Within ML-DFT-PBEsol, the (310) surface of Nd2BiN (Pna21) is found to have a surface energy γ of 0.84 J/m^2.